Surrogate-model predictions for real and hypothetical materials (not first-principles results)

Calculations on monoclinic As1 N7 Sn1 Sr3 (space group P2/c) with ML-DFT (r2SCAN) yield an electron effective mass m* of 0.60 m_e.